Machine-learning estimates for possibly hypothetical materials (not simulated directly).

With ML-r2SCAN+U+rVV10, we obtain for Fr2NaPCl6 (C2/m) a mass density of 3.93 g/cm3.
With ML-r²SCAN, we obtain for LaZr2Ag2Sn2 (R-3m) a mass density of 7.54 g/cm3.
With ML-r2SCAN+rVV10, we obtain for B4In2N2Se (C2/m) a mass density of 4.38 g/cm3.
With ML-r²SCAN, we obtain for Sr2Cu3Zn5 (P-3m1) a mass density of 5.84 g/cm3.
With ML-r2SCAN+U, we obtain for Li2Lu2VFeCu2O8 (Pmn2_1) a mass density of 6.52 g/cm3.
Calculations on YRhB4 (P6/mmm) with ML-r²SCAN yield a mass density of 6.42 g/cm3.
Calculations on C10H10AuIO2S2 (C2/c) with ML-r2SCAN+rVV10 yield a mass density of 2.75 g/cm3.
With ML-r²SCAN, we obtain for Sc2Ru (Cmcm) a mass density of 5.55 g/cm3.